Predictions of a model fitted to DFT (not simulated directly).

When a (101) slab of monoclinic Pd2LaBa (space group P21/m) is calculated with ML-r2SCAN meta-GGA, the E_surf is 0.65 J/m2.

We ran ML-r²SCAN+U on Na8MnFe7Se16O48 (space group P2) and found that its shear modulus is 25.2 GPa.

We ran ML-r2SCAN meta-GGA on Pb2Sc4N3 (space group P-3m1) and found that its shear modulus is 48.4 GPa.

When amorphous MgSiLaTiON (21.8 at.% Mg, 12.5 at.% Si, 8 at.% La, 2.2 at.% Ti, 39.9 at.% O and 15.5 at.% N) is calculated with ML-r2SCAN meta-GGA (remark: a learned potential made the glass), the formation energy per atom is -2.53 eV atom⁻¹.

We ran ML-HSE06 hybrid DFT on Y4Sc8Br3N9 (space group P-1) and found that its estimated band gap is 0.00 eV.

When rhombohedral Hf7Ba2O16 (space group R-3) is calculated with ML-r2SCAN meta-GGA, the optical permittivity ε_opt is 4.36.

We ran ML-r²SCAN+rVV10 on tetragonal GdMnLaSrO6 (space group P4/nmm) and found that its incompressibility is 165 GPa.

We ran ML-r²SCAN with hybrid band edges on amorphous Nb0.7Er0.3O2.2 on GaP (remark: a learned potential made the glass; this method failed a lab check; 4f levels left out) and found that its conduction band offset (insulator relative to the semiconductor) is 0.34 eV.

When TiCr2 on top of SiGe(100) is calculated with ML-r2SCAN meta-GGA, the specific interface energy γi is 0.23 J/m2.

We ran ML-r2SCAN meta-GGA on monoclinic CdCu2SiTeS3 (space group Cm) and found that its ion-clamped dielectric constant (r²SCAN) is 7.69.

When amorphous Sc79Y21 oxynitride with 16% N is calculated with ML-r²SCAN with HSE06's shift (remark: a learned potential made the glass; this method failed a lab check), the estimated Tauc band gap is 3.87 eV.

When the (010) surface of Ca4Al2N (space group Cmmm) is calculated with ML-r2SCAN meta-GGA, the E_surf is 0.68 J/m2.

We ran ML-r2SCAN meta-GGA on triclinic MnBaF6 (space group P-1) and found that its average electron effective mass is 6.4 m_e.

When monoclinic HgCaCl4 (space group P2/m) is calculated with ML-r²SCAN+U+rVV10, the hole effective mass mp* is 2.17 m_e.

When P-3m1 MgBe2N2(0001) on P63/mmc MoTe2(0001) is calculated with ML-r²SCAN+rVV10 with HSE06 band edges, the valence-band offset (film minus the substrate) is -0.19 eV.

We ran an ML model of the study of adsorption in HSE06+D4 (starting from r²SCAN's structures) on a (121) slab of tetragonal Zr5As8Ru5 (space group I4/m) and found that its HSE06-D4 adsorption energy of CO is -2.13 eV.

When amorphous Ge-Te-Sb-Si (23 at.% Te, 18 at.% Sb and 18 at.% Si, balance Ge) is calculated with ML-r²SCAN+rVV10 (remark: a learned potential made the glass), the formation energy per atom is 0.13 eV atom⁻¹.

We ran an ML model of the study of adsorption in HSE06 (starting from r²SCAN's structures) on a (100) slab of monoclinic Pd3Ge4 (space group C2/m) and found that its ΔE_ads(CO) at the HSE06 level is -0.40 eV.

We ran ML-r²SCAN+rVV10 on triclinic VBiAgO5 (space group P-1) (remark: without LO-TO splitting) and found that its maximum zone-center phonon frequency (no LO-TO splitting) is 850 cm-1.

When tetragonal ScCu15Ge3Pd13 (space group P4/nmm) is calculated with ML-r2SCAN meta-GGA, the incompressibility is 168 GPa.

When trigonal Sc4PN3 (space group P3112) (at a temperature of 300 K) is calculated with ML-r2SCAN meta-GGA, the isotopically pure κph is 10.4 W/mK.

When amorphous Ta54Ge46 oxide is calculated with ML-r²SCAN+rVV10 (remark: a learned potential made the glass), the mass per unit volume is 5.90 g cm⁻³.

We ran ML-r2SCAN meta-GGA on tetragonal Ga2PbO4 (space group P4122) (remark: without LO-TO splitting) and found that its maximum zone-center phonon frequency (no LO-TO splitting) is 780 cm-1.

When a (102) slab of tetragonal AgBaTeF (space group P4/nmm) (from the bulk band edges) is calculated with ML-HSE06 hybrid DFT, the IP is 4.38 eV.

When amorphous Zn60As40 oxide is calculated with ML-r²SCAN+rVV10 (remark: a learned potential made the glass), the mass per unit volume is 4.99 g cm⁻³.

When a Fe3Ni/amorphous Al2O3 stack, with 2 interfacial O atoms per nm² is calculated with ML-r2SCAN meta-GGA (remark: a learned potential made the glass), the work of separation with slabs frozen at the interface geometry is 1.97 J/m2.

We ran ML-r2SCAN meta-GGA on TiMn13Pt2 (space group Pm) and found that its ΔHf is -0.20 eV atom⁻¹.

When orthorhombic V9Sr15Cl2O36F (space group Pnma) is calculated with ML-r2SCAN meta-GGA, the average electron effective mass is 22.8 m_e.

We ran ML-HSE06 hybrid DFT on orthorhombic Al2Mg3As4 (space group Pnnm) and found that its estimated band gap is 1.39 eV.

We ran ML-r²SCAN+rVV10 on monoclinic Bi3Cu8Ba3 (space group C2/m) and found that its estimated band gap is 0.00 eV.

When monoclinic Sr6Te2Se3S (space group C2/m) is calculated with ML-r²SCAN and r²SCAN+rVV10, the static k value is 10.7.

When Sc2WC2N (space group P-3m1) is calculated with ML-r2SCAN meta-GGA, the estimated band gap is 0.00 eV.